Predictions of a model fitted to DFT for possibly hypothetical materials (not first-principles results).

CaLi4P3 (P4/mmm); ML-r2SCAN meta-GGA; reflectance at 550 nm: 20.7 %
Na2YFe4As4 (P-3); ML-r2SCAN meta-GGA; minimum Drude plasma frequency over polarization directions: 0.75 eV
K2Ga3SbO8 (R-3); ML-r2SCAN shifted to the HSE06 gap; direct optical absorption onset E_onset at 1 μm⁻¹: 5.17 eV
MnGa2InTe6 (C2/c); ML-r2SCAN meta-GGA; phonon zero-point energy E_ZP: 20.6 meV atom⁻¹
film of VB(001) on Mg(0001); ML-r2SCAN+rVV10; shortest interfacial contact distance: 2.27 Å
ordered Ba0.5Sr0.5Ag2Sn (Amm2); ML-r2SCAN meta-GGA; volumetric mass density: 7.01 g/cm3
Na3CrF6 (Pna21); ML-r2SCAN+U and HSE06; maximum longitudinal piezoelectric voltage coefficient: 26 mV m/N
RbC4O2F2H3S (C2/m); ML-r2SCAN shifted to the HSE06 gap; constringence: 26.3
MgSiO3 (R3), at a temperature of 300 K; ML-r2SCAN meta-GGA; lattice thermal conductivity of a polycrystal with 100 nm grains: 11.8 W m-1 K-1
Ba9LaAl5Ga6Hg3 (R-3); ML-r2SCAN meta-GGA; universal anisotropy index A^U: 0.185
Ge12H14N2S6 (Cmcm); ML-r2SCAN with spin–orbit coupling; k-linear spin-splitting coefficient of the valence band: 0.0000 eV Å
NH4BCl4 (R3); ML-r2SCAN with spin–orbit coupling; SOC-induced conduction-band spin splitting: 0.0 meV
GaTcTe4 (P21/c); ML-r2SCAN meta-GGA; atomization energy per atom: 3.23 eV per atom
C4H4I2 (P-1), B on C's site; ML-r2SCAN+rVV10, against HSE06's band edges; min(E_T − E_V, E_C − E_T) for the deepest defect level: 1.30 eV
Y4Pd3Al16 (P4/mmm); ML-r2SCAN meta-GGA; interband contribution to ε_2 at 1.25 eV: 31.5
ZnAuF4 (I4/mcm); ML-r2SCAN shifted to the HSE06 gap; direct optical absorption onset E_onset at 10 μm⁻¹: 3.17 eV